Machine-learning estimates, not calculations

C [Fd-3m, #227], diffusion of the Si_C-V_C complex, diamond-cubic, q = -1 by estimated DFT-r2SCAN → migration barrier 7.39 eV
wurtzite OZn, In substituting for Zn complexed with an interstitial Fe atom by surrogate DFT-HSE06 → Eb (Fermi level at the valence band maximum, positive means attraction) -1.46 eV